Estimates from a network trained on simulations.

With ML-r2SCAN+rVV10, we obtain for HfLu2Te5 (space group C2/m) (temperature: 300) a direction-averaged phonon thermal conductivity of the isotopically pure crystal at 300 K from the Boltzmann transport equation with r2SCAN of 2.5 W/(m K).